{"formula": "tetragonal As16Ga14MgZn8", "sg": "P4/m", "xc": "ML-r2SCAN+rVV10", "formation energy from the elements [eV/atom]": -0.23}
{"formula": "NbGa3(001) (I4/mmm) on a Fe2B(001) (I4/mcm) substrate", "xc": "ML-r2SCAN+rVV10", "remark": "this method failed a lab check", "work of separation W_sep [J/m²]": 4.14}
{"formula": "triclinic B8C8MgMn3", "sg": "P-1", "xc": "ML-r2SCAN", "effective mass of holes [m_e]": 2.52}
{"formula": "orthorhombic AlGa6La2Rh12Zn", "sg": "Imm2", "xc": "ML-r2SCAN", "formation energy from the elements [eV/atom]": -0.74}
{"formula": "InAlP (In fraction 0.1875)/In0.25Al0.75As0.1875Sb0.8125 interface grown on In0.962Ga0.038P(001)", "xc": "ML-HSE06 + SOC", "remark": "this method failed a lab check", "Ev(In0.1875Al0.8125P) - Ev(In0.25Al0.75As0.1875Sb0.8125) [eV]": -1.10}
{"formula": "amorphous Ge0.9Ho0.1O1.95 on GaN", "xc": "ML-r2SCAN with hybrid band edges", "remark": "a learned potential made the glass; this method failed a lab check; 4f levels left out", "Ec(Ge0.9Ho0.1O1.95) - Ec(GaN) [eV]": 1.00}
{"formula": "(110) tetragonal Be8LaN8NaSr2 surface", "sg": "P422", "case": "from the bulk band edges", "xc": "ML-r2SCAN", "ionization energy [eV]": 3.17}
{"formula": "monoclinic C3H6Cl4CuI2O", "sg": "P21/c", "xc": "ML-r2SCAN+rVV10", "B0 [GPa]": 12.1}